Calculated results with some random noise added

| crystal | symmetry | system | method | remark | result |
|---|---|---|---|---|---|
| ferroelectric orthorhombic HfO₂ | - | Al_{Hf}–Mg_{Hf} | approximate DFT-HSE06 | the host may rearrange around Al_Hf–Mg_Hf(-1); the host may rearrange around Mg_Hf(0) | pair binding energy for Al_{Hf}′ + Mg_{Hf}× → (Al_{Hf}–Mg_{Hf})′ (> 0 is attractive) 1.1 eV |
| α-Al₂O₃ | - | C_{O}–Mg_{Al} | approximate DFT-HSE06 | - | pair binding energy for C_{O}• + Mg_{Al}′ → (C_{O}–Mg_{Al})× (> 0 is attractive) 0.51 eV |
| zircon-type HfSiO₄ | - | F_{O}–F_{O} | approximate DFT-HSE06 | - | pair binding energy for E_F at midgap (> 0 is attractive) -0.41 eV |
| rutile GeO₂ | - | Al_{Ge}–Sb_{Ge} | approximate DFT-HSE06 | - | pair binding energy for neutral pair from neutral constituents (> 0 is attractive) 4.06 eV |
| beta-Si₃N₄ | - | C_{N}–Mg_{Si} | approximate DFT-HSE06 | C_N–Mg_Si can rearrange into a lower defect | pair binding energy for C_{N}× + Mg_{Si}′ → (C_{N}–Mg_{Si})′ (> 0 is attractive) 0.82 eV |
| diamond (C) | - | Al_{C}–O_{C} | approximate DFT-HSE06 | - | pair binding energy for E_F at the VBM (> 0 is attractive) 4.12 eV |
| wurtzite GaN | P63mc | Al on Ga's site next to Li on Ga's site | approximate DFT-HSE06 | - | pair binding energy for Al_{Ga}× + Li_{Ga}′′ → (Al_{Ga}–Li_{Ga})′′ (> 0 is attractive) 0.32 eV |